Estimated by a model fitted to DFT

estimated HSE06 run on alpha-Al2O3, Br at a site normally held by O in the first coordination shell of an extra Cl atom between lattice sites finished: complex binding energy with E_F at mid-gap = 0.55 eV
estimated HSE06 run on beta-Si3N4, complex of B replacing a Si atom and a Na atom occupying a Si site finished: binding energy evaluated at the valence band's top = 1.43 eV
surrogate HSE06 run on HfZrO4 [Pc], Ta in place of one Zr atom beside a P atom occupying a Zr site, an ordered alloy finished: stabilization energy of the pair in P_Zr(+1) + Ta_Zr(+1) → P_Zr–Ta_Zr(+2) = 0.24 eV
ML-predicted HSE06 run on diamond cubic Si [Fd-3m], As on Si's site next to interstitial Fe finished: pair binding energy at total charge +1 = -0.01 eV
ML-estimated HSE06 run on anatase TiO2, vacancy of Ti next to interstitial Na finished: binding energy (positive if they attract) (between neutral defects) = 2.46 eV
surrogate HSE06 run on α-quartz SiO2, Ag on Si's site next to Sc on Si's site finished: fixed-charge binding energy (q = 0) = 1.52 eV
estimated HSE06 run on rutile SnO2, Ti_Sn-Zn_Sn complex finished: binding energy of the complex formed via Ti_Sn(+1) + Zn_Sn(+1) → Ti_Sn–Zn_Sn(+2) = 0.43 eV
ML-estimated HSE06 run on rutile GeO2 [P42/mnm], single B atom replacing Ge with Sn substituting for Ge as its nearest neighbour finished: binding energy (positive if they attract) (B_Ge(-1) + Sn_Ge(0) → B_Ge–Sn_Ge(-1)) = 0.18 eV
estimated HSE06 run on beta-Ga2O3, Ga_i defect and interstitial C side by side finished: pair binding energy at total charge +4 = -0.85 eV
ML-HSE06 run on HfO2 [Pca21], La_Hf substitution paired with substitutional Te on the O sublattice finished: charge-neutral pair binding energy = 1.69 eV
ML-predicted HSE06 run on wurtzite ZnO, nearest-neighbor pair of magnesium replacing a zinc atom and germanium in place of one zinc atom finished: binding energy of the +2 complex = 0 eV
ML-predicted HSE06 run on orthorhombic Si2N2O, C on N's site next to W on Si's site finished: binding energy, neutral complex from neutral partners = 1.98 eV
ML-estimated HSE06 run on 4H-SiC, Al_Si-Se_C pair finished: defect-pair binding energy for Al_Si(-1) + Se_C(+1) → Al_Si–Se_C(0) = 0.92 eV
ML-HSE06 run on Cu2O [Pn-3m], O on the Cu sublattice immediately neighbouring the Ag-on-Cu substitution finished: equilibrium binding energy at mid-gap = 0.44 eV
ML-predicted HSE06 run on crystalline InGaZnO4, with Ga and Zn ordered in rows, substitutional tungsten on the indium sublattice beside substitutional antimony on the indium sublattice finished: association energy for Sb_In(+2) + W_In(+1) → Sb_In–W_In(+3) = -0.54 eV
ML-estimated HSE06 run on C [Fd-3m], F_C substitution next to interstitial F finished: binding energy (Fermi level at mid-gap) = 4.26 eV